{"compound": "intermetallic Y2HfAu6", "space_group": "C2/m", "method": "ML-r²SCAN", "DOS(E_F) [per eV per atom]": 0.386}
{"compound": "intermetallic Rh14WNi", "space_group": "Cmmm", "method": "ML-r²SCAN", "spin-orbit-corrected formation energy per atom [eV per atom]": -0.05}
{"compound": "Sc3SbSe6", "space_group": "C2", "method": "ML-r2SCAN+rVV10", "net magnetization [μB/atom]": 0.000}
{"compound": "Mn2PdO6 (manganese palladium oxide)", "space_group": "C2/m", "method": "ML-r2SCAN+U+rVV10", "zero-point vibrational energy (ZPVE) [meV atom⁻¹]": 81}